Sample: lithium pertechnetate (LiTcO4). Known ML-estimated melting point: 673 K.